# Machine-learning estimates for known or invented materials

## Au7Zr (Fm-3m)
ML-r2SCAN results
interband ε2 (0.5 eV): 98